compound  space group  system  theory  remark  result
SiPSe  P21/c  Cl on Se's site  ML-hybrid DFT (HSE06)  further charges may be stable  transition level ε(+1/0) measured from the VBM 1.41 eV
melt-quenched amorphous SiO2-Ta2O5 (molar ratio 98:2)  -  -  ML-DFT (r2SCAN)  a learned potential made the glass  predicted bandgap with tail states 4.99 eV
Ce2Ni2Bi  Cmmm  -  ML-DFT (r2SCAN)  -  predicted energy gap 0.00 eV
MnGeOS  I4/mmm  -  ML-DFT (r2SCAN)  -  predicted energy gap 0.41 eV
BaS2  C2/c  Cl incorporated on the S sublattice, growth conditions giving the lowest defect formation energy  ML-r²SCAN+rVV10 with HSE06 band edges  further charges may be stable  defect formation energy E^f for a mid-gap Fermi level 1.30 eV
Mn3P  I-4  Mn_P–P_Mn double antisite, charge: 0  ML-DFT (r2SCAN)  -  total energy change on exchanging the positions of two nearby atoms 2.24 eV
CaSi on GaN(10-10)  -  -  ML-r²SCAN with HSE06 band edges  this method failed a lab check  n-type Schottky barrier height 0.82 eV
MgCoFe2Mo2O8  C2/m  -  ML-r²SCAN+U  -  B_0 177 GPa
In0.5Al0.375Ga0.125As/AlSb0.25As0.75 heterostructure, pseudomorphic on InP(110)  -  -  ML-HSE06+SOC  this method failed a lab check  CBM of AlAs0.75Sb0.25 relative to In0.5Al0.375Ga0.125As 0.47 eV
RuAs2(010)/Si(100) junction  -  -  ML-r²SCAN+rVV10  this method failed a lab check  work of separation W_sep 2.06 J/m²
Pd(100)/single-layer SnO junction  -  -  ML-r²SCAN+rVV10  -  work per unit area to rigidly separate the interface 2.52 J/m²
SrZn5As4  P-3m1  -  ML-DFT (r2SCAN)  without LO-TO splitting  highest-frequency Γ mode without LO–TO splitting 224 cm-1
HoRh(111)/Ba3P4(110) stack  -  -  ML-r²SCAN+rVV10 with HSE06 band edges  this method failed a lab check; 4f levels left out  n-type Schottky barrier height 0.24 eV
film of Ag(001) on Mo-terminated Mo2B(001) (CuAl2 type)  -  -  ML-r²SCAN+rVV10  this method failed a lab check  work of separation W_sep 3.03 J/m²
TaFeB7W7Se8  R-3m  -  ML-r²SCAN+rVV10  without LO-TO splitting  highest-frequency Γ mode without LO–TO splitting 756 cm-1
Pb0.5Ba0.5ZrO3/PbTi0.5Zr0.5O3 heterostructure, pseudomorphic on LaScO3(001)  -  -  an ML model of a dielectric-dependent hybrid+SOC  this method failed a lab check  CBM of PbZr0.5Ti0.5O3 relative to Ba0.5Pb0.5ZrO3 -0.74 eV
SrLa2HgSe7  P-1  at 300 K  ML-r²SCAN+rVV10  -  lattice thermal conductivity κ_pure of isotopically pure material 0.76 W/(m·K)
HfMo6Ca8  R-3  -  ML-DFT-PBEsol  -  B_0 40.0 GPa
Sr3PuPO6F3  Pnnm  -  ML-DFT (r2SCAN)  -  effective mass of holes 19.8 m_0
Th6PdAs2  P-62m  -  ML-DFT (r2SCAN)  -  ħω_p 2.65 eV
Sr3Zr2O7  Cmcm  -  ML-r²SCAN and PBEsol+U  -  optical dielectric constant 4.20
TiN(100)/CaO2H2(0001) junction, coincidence cell 2  -  -  ML-r²SCAN+rVV10  this method failed a lab check  work of separation W_sep 0.58 J/m²
Cs2InBSe4  C2  -  ML-hybrid DFT (HSE06)  -  predicted energy gap 3.15 eV
Pd  -  single rhodium impurity atom  ML-DFT (r2SCAN)  -  solution energy referenced to the solute's elemental chemical potential 0.22 eV